Estimates for ideal, clean interfaces

{"compound": "Ta₂B (211) (I4/mcm)/MoP₂ (021) (Cmc2₁) interface", "method": "estimated r2SCAN+rVV10", "work of separation [J/m²]": 3.7}
{"compound": "Ti (0001) (P6₃/mmc)/AgScSe₂ (101̄0) (P3̄m1) interface", "method": "estimated r2SCAN+rVV10", "remark": "this method failed a lab check: work of separation", "work of separation [J/m²]": 2.67}
{"compound": "Cr₃C₂ (001) (Pnma)/InS (100) (Pnnm) interface", "method": "estimated r2SCAN+rVV10", "remark": "this method failed a lab check: work of separation", "work of separation [J/m²]": 2.24}
{"compound": "Cr₃Si (110) (Pm3̄n)/HfB₂ (101̄1) (P6/mmm) interface", "method": "estimated r2SCAN+rVV10", "work of separation [J/m²]": 4.98}
{"compound": "V₆Si₅ (010) (Ibam)/SmRh (100) (Pm3̄m) interface", "method": "estimated r2SCAN+rVV10", "work of separation [J/m²]": 4.57}
{"compound": "LuIr₂ (110) (Fd3̄m)/NdZn (110) (Pm3̄m) interface", "method": "estimated r2SCAN+rVV10", "work of separation [J/m²]": 3.7}
{"compound": "P63/mmc Be(10-10) on P4/nmm InBi(001)", "method": "estimated r2SCAN+rVV10", "work of separation [J/m²]": 0.83}
{"compound": "Ti₅Te₄ (110) (I4/m)/MgB₇ (011) (Imma) interface", "method": "estimated r2SCAN+rVV10", "remark": "this method failed a lab check: work of separation", "work of separation [J/m²]": 1.58}
{"compound": "Zr₅Al₃C (101̄0) (P6₃/mcm)/Ta₂AlC (0001) (P6₃/mmc) interface", "method": "estimated r2SCAN+rVV10", "work of separation [J/m²]": 4.42}
{"compound": "CuPd (110) deposited on N-terminated Ta₂N (112̄1) (ε-Fe2N structure)", "method": "estimated r2SCAN+rVV10", "remark": "this method has passed no lab check, and failed one on pairs that react", "work of separation [J/m²]": 2.63}
{"compound": "PbI₂ (0001) (P6₃mc)/BaTiO₃ (112̄0) (R3m) interface", "method": "estimated r2SCAN+rVV10", "work of separation [J/m²]": 0.29}
{"compound": "AcCl₃ (101̄0) (P6₃/m)/YOF (011̄2) (R3̄m) interface", "method": "estimated r2SCAN+rVV10", "work of separation [J/m²]": 0.39}